Properties predicted by machine learning (not simulated directly).

We ran ML-r²SCAN with hybrid band edges on the Ca$_{0.8}$Ta$_{0.2}$S$_{1.11}$N$_{0.12}$–SiGe interface (remark: a learned potential made the glass; this method failed a lab check) and found that its electron injection barrier is 1.39 eV.
We ran ML-r²SCAN with hybrid band edges on the AlO$_{1.09}$N$_{0.27}$–3C-SiC interface (remark: a learned potential made the glass; this method failed a lab check) and found that its electron injection barrier is 2.20 eV.
We ran ML-r²SCAN with hybrid band edges on amorphous Al0.6Lu0.4O1.5 on 4H-SiC (remark: a learned potential made the glass; this method failed a lab check) and found that its electron injection barrier is 0.74 eV.
We ran ML-r²SCAN with hybrid band edges on the Al$_2$Mg$_2$O$_5$–4H-SiC interface (remark: a learned potential made the glass; this method failed a lab check) and found that its electron injection barrier is 0.57 eV.
We ran ML-r²SCAN with hybrid band edges on the Zr$_{0.8}$Ta$_{0.2}$O$_{2.1}$–Ga$_2$AsP interface (remark: a learned potential made the glass; this method failed a lab check) and found that its electron injection barrier is 1.03 eV.
When amorphous Ta1O2.14N0.24 on GaN is calculated with ML-r²SCAN with hybrid band edges (remark: a learned potential made the glass; this method failed a lab check), the electron injection barrier is 1.03 eV.
When the Ba$_{0.6}$Ti$_{0.4}$O$_{1.4}$–4H-SiC interface is calculated with ML-r²SCAN with hybrid band edges (remark: a learned potential made the glass; this method failed a lab check), the electron injection barrier is 0.32 eV.
When amorphous Lu0.9Ti0.1O1.55 on InAlAs2 is calculated with ML-r²SCAN with hybrid band edges (remark: a learned potential made the glass; this method failed a lab check), the electron injection barrier is 1.75 eV.
When the Ta$_2$Hf$_2$O$_9$–GaN interface is calculated with ML-r²SCAN with hybrid band edges (remark: a learned potential made the glass; this method failed a lab check), the electron injection barrier is 1.53 eV.
When the YO$_{0.91}$N$_{0.39}$–InGaSb$_2$ interface is calculated with ML-r²SCAN with hybrid band edges (remark: a learned potential made the glass; this method failed a lab check), the electron injection barrier is 1.99 eV.
We ran ML-r²SCAN with hybrid band edges on the La$_{0.6}$Mg$_{0.4}$O$_{0.95}$N$_{0.24}$–4H-SiC interface (remark: a learned potential made the glass; this method failed a lab check) and found that its electron injection barrier is -0.23 eV.
We ran ML-r²SCAN with hybrid band edges on the Tb$_{0.6}$Sc$_{0.4}$O$_{1.5}$–1L-WS$_2$ interface (remark: a learned potential made the glass; this method failed a lab check; 4f levels left out) and found that its electron injection barrier is 2.99 eV.